Crystal & Symmetry & Method & Bulk elastic modulus [GPa] \\
\hline
Sc4Te7Tl & P4/m & ML-r2SCAN+rVV10 & 34.8 \\
CaNPRh & P4/nmm & ML-PBEsol & 152 \\
Sc4GeSe3 & R-3m & ML-r2SCAN & 83 \\
GdKNaS4Sc & P2/m & ML-r2SCAN & 50.3 \\